pretty sure the ML-estimated characteristic Debye temperature of Rb0.6K0.4I is 110 K